# ML estimates (not simulated directly)

ML-r2SCAN predicts that BaGaSiH [#156] has a conduction-band effective mass of 0.29 m₀.
ML-r2SCAN predicts that the (201) surface of Zn4Mo3PbO14 [C2/m] has an E_surf of 0.45 J m⁻².
ML-r2SCAN, from the Fermi surface gives LiCu2P [Fm-3m] a ⟨ħω_p⟩ of 4.06 eV.
ML-r2SCAN+U gives Au2Si2O7 [#8] an effective mass of holes of 3.7 m₀.
ML-HSE06 gives CsScH2As2O8 [#12] an estimated Eg of 6.13 eV.
ML-HSE06 + SOC gives the In0.125Al0.1875Ga0.6875As0.5Sb0.5/Al0.4375Ga0.5625As0.5Sb0.5 interface, (001) orientation, at the in-plane lattice constant of InP (remark: this method failed a lab check) a band offset VBM(In0.125Al0.1875Ga0.6875As0.5Sb0.5) − VBM(Al0.4375Ga0.5625As0.5Sb0.5) of 0.15 eV.
ML-HSE06 gives the (010) surface of ZnNiP2S6 [Cc] (from the bulk band edges) an ionization energy of 6.99 eV.
ML-r2SCAN predicts that Co4NiIr4 [#139] has a K0 of 259 GPa.